Estimated by a model fitted to DFT

Compound, Case, Method, Binding energy (positive if they attract) (K_Hf(-3) + Ta_Hf(+1) → K_Hf–Ta_Hf(-2)) [eV]
monoclinic HfO2, Ta-on-Hf substitution paired with K at a site normally held by Hf at nearest-neighbour distance, ML-predicted HSE06, 0.94